Properties predicted by machine learning

When tetragonal InAgSe2 (I-42d) is calculated with ML-r²SCAN, the ε(0) is 12.
When orthorhombic TiMgAc2O6 (Pca21) is calculated with ML-HSE, the ε(0) is 31.
When rhombohedral Al4CdSb4S (R3m) is calculated with ML-r²SCAN and r²SCAN+rVV10, the ε(0) is 11.
When orthorhombic LaP3O9 (C2221) is calculated with ML-r²SCAN, the ε(0) is 7.